A fitted model's guesses for materials that may not exist (not first-principles results):

Calculations on InAlAs2 (001) covered by PtTe with ML-r2SCAN with HSE06 band edges (remark: this method failed a lab check) yield a p-type Schottky barrier height of 0.64 eV. With ML-r2SCAN with HSE06 band edges, we obtain for 4H-SiC (000-1) covered by ZrRuSi (remark: this method failed a lab check) a p-type Schottky barrier height of 1.73 eV.